compound; symmetry; case; method; remark; result
Hf5Sn3 on 6H-SiC(0001); -; -; ML-r2SCAN with HSE06 band edges; this method failed a lab check; n-SBH 0.8 eV
GeO6Se2; P21/c, monoclinic; O vacancy (V_{O}); ML-HSE06; further charges may be stable; (0/+1) level relative to the valence band maximum 2.4 eV
Cu2GaAlO4; P-3m1; Mg on Cu's site, in the growth that favours it most; ML-r2SCAN with HSE06 band edges; further charges may be stable; defect formation energy with E_F halfway between the VBM and CBM 2.9 eV
NPSb2; I4mm, tetragonal; -; ML-r2SCAN; -; electron-phonon resistivity at 300 K 35 μΩ·cm
CaCdZnF6; P-31c; Cd and Zn on each other's sites, charge: 0; ML-r2SCAN; -; site-exchange energy for two neighboring atoms 0.1 eV
Nb6C5(11-1) contact on MgB7(010); -; -; ML-r2SCAN+rVV10 with HSE06 band edges; this method failed a lab check; n-SBH 0.9 eV
corundum-structured Ga2O3(0001)/Sc(0001) interface; -; -; ML-r2SCAN+rVV10 with HSE06 band edges; -; n-SBH 0.3 eV
Cl6MnSbTl; P312, trigonal; -; ML-r2SCAN+U+rVV10; -; m_h* 2.4 m_e
Bi2Lu3S3(112); I4/mmm, tetragonal; -; ML-r2SCAN; -; work function φ 3.7 eV
InGaAs2(100) [zincblende (110)] with a CeO2(110) overlayer; -; -; ML-r2SCAN+rVV10 with HSE06 band edges; -; band offset VBM(CeO2) − VBM(InGaAs2) -2.7 eV
Al2Au8O(130); Imma, orthorhombic; -; ML-r2SCAN; -; work function φ 5.0 eV
ordered Hg0.25Cd0.75Te; P-43m, cubic; Nb substituting for Te (Nb_{Te}), at the chemical potential limit most favorable to the defect; ML-r2SCAN+rVV10 with HSE06 band edges; further charges may be stable; defect formation energy with E_F halfway between the VBM and CBM 4.2 eV
CaMg3N4Si; I41/a, tetragonal; Sb substituting for N (Sb_{N}); ML-HSE06; further charges may be stable; (-1/0) level relative to the valence band maximum 3.3 eV
ordered AgZn2In0.125Ga0.875S4(001); I-42m, tetragonal; -; ML-r2SCAN; -; *H2O adsorption energy ΔE from r2SCAN -0.9 eV
two-layer CuTeBr slab; -; -; ML-r2SCAN+rVV10; this method failed a lab check; interlayer separation energy 0.32 J/m²
ML SnO on a CuZn(110) electrode; -; -; ML-r2SCAN+rVV10 with HSE06 band edges; this method failed a lab check; n-SBH 1.4 eV